Learned estimates of DFT results

ML-DFT-r2SCAN predicts that Nb4PtW4Zn3 (Fddd) has an average imaginary part of the interband relative permittivity (800–2500 nm) of 52.2.
ML-HSE06 + spin-orbit coupling predicts that an In0.25Al0.5625Ga0.1875As/In0.3125Al0.5625Ga0.125P heterostructure on GaAs(110) has an estimated E_g(In0.3125Al0.5625Ga0.125P) of 2.19 eV.
ML-r²SCAN and HSE06 gives Rb2CrTeO8 (Cmmm) a wavenumber ν̃ of the most intense IR line of 650 cm⁻¹.
ML-DFT-r2SCAN gives Ca2Pd2Al (Immm) a smallest eigenvalue of the unscreened plasma frequency tensor of 2.96 eV.
ML-DFT-r2SCAN gives BiO4RbSr (I4mm) a m_h* (∥ c) of 5.7 m_0.
ML-r²SCAN shifted to the HSE06 gap gives Ca4SiAg14P25 (C2/m) a direct absorption onset at α = 1 μm⁻¹ of 0.82 eV.
ML-DFT-r2SCAN gives Nb2TaTi4 (P-1) a volume of 17.5 Å³ per atom.
ML-r²SCAN+U shifted to the HSE06 gap gives CrK2N6NaO12 (P63/mmc) a direct absorption onset at α = 1 μm⁻¹ of 3.86 eV.